{"compound": "Hf3TiPt4Sn4", "space_group": "No. 215", "system": "(100) facet", "method": "ML-r2SCAN meta-GGA", "E_vac − E_VBM [eV]": 4.0}
{"compound": "Tl3Si3O10H", "space_group": "P2", "method": "ML-r2SCAN meta-GGA", "remark": "without LO-TO splitting", "highest Γ-point phonon frequency [cm^-1]": 2648}
{"compound": "Bi2Te2S", "space_group": "No. 166", "system": "(0001) facet, from the bulk band edges", "method": "ML-HSE06 hybrid DFT", "E_vac − E_VBM [eV]": 5.3}
{"compound": "antimony", "space_group": "No. 166", "system": "arsenic dissolved at low concentration", "method": "ML-r2SCAN+rVV10", "solution energy E_sol (elemental solute reference) [eV]": 0.1}
{"compound": "YSc7As6Se2", "space_group": "No. 26", "method": "ML-r2SCAN meta-GGA", "B0 [GPa]": 88}
{"compound": "In0.75Ga0.25As0.8125Sb0.1875–AlGaSb (Al content 31.25%) heterointerface grown on AlSb(110)", "method": "ML-HSE06 with spin–orbit coupling", "remark": "this method failed a lab check", "Ec(Al0.3125Ga0.6875Sb) - Ec(In0.75Ga0.25As0.8125Sb0.1875) [eV]": 1.2}
{"compound": "Pb(111) on top of CaF2(111)", "method": "ML-r2SCAN+rVV10 with HSE06 band edges", "Schottky barrier Φn [eV]": 3.6}
{"compound": "a-ZrO2 covered by crystalline TiLu, interfacial oxygen 2 nm⁻²", "method": "ML-r2SCAN meta-GGA", "remark": "a learned potential made the glass; this method failed a lab check", "WF_eff [eV]": 3.4}
{"compound": "Zr8Ti3Ta5Al12", "space_group": "No. 35", "method": "ML-r2SCAN, quasi-harmonic to first order", "r²SCAN orientation-averaged coefficient of linear thermal expansion at 300 K [ppm/K]": 7}
{"compound": "Cu2S3I2", "space_group": "No. 166", "method": "ML-r2SCAN+rVV10", "formation energy [eV/atom]": -0.1}
{"compound": "titanium monocarbide", "space_group": "No. 225", "system": "(110) facet", "method": "ML-r2SCAN meta-GGA", "work function φ [eV]": 4.1}
{"compound": "La2AlSi3", "space_group": "Cm", "method": "ML-r2SCAN meta-GGA", "estimated bandgap energy [eV]": 0.0}
{"compound": "rhombohedral GeTe(11-20) covered by tetragonal AgAuF4(110)", "method": "ML-r2SCAN+rVV10 with HSE06 band edges", "Ev(AgAuF4) - Ev(GeTe) [eV]": -1.7}
{"compound": "In0.25Al0.75As0.125P0.875/ZnS0.8125Se0.1875 on InAs(001)", "method": "ML-HSE06 with spin–orbit coupling", "remark": "this method failed a lab check", "Ec(ZnS0.8125Se0.1875) - Ec(In0.25Al0.75As0.125P0.875) [eV]": -0.1}
{"compound": "Tl2Zr3Se6", "space_group": "C2/m", "system": "(11-1) surface", "method": "ML-r2SCAN meta-GGA", "surface energy [J m-2]": 0.3}
{"compound": "amorphous SiO2–HfO2 dielectric stack incorporating a layer of Gd–V–O with cation fractions of 50% Gd and 50% V", "method": "ML-r2SCAN meta-GGA", "remark": "a learned potential made the glass; this method failed a lab check; the HfO2 is largely crystalline", "change in threshold voltage [V]": -0.26}